Task: estimate the ML-r²SCAN+rVV10 result for CsLa2Cl8 (Cmmm, #65).
Answer: ρ 3.33 g cm⁻³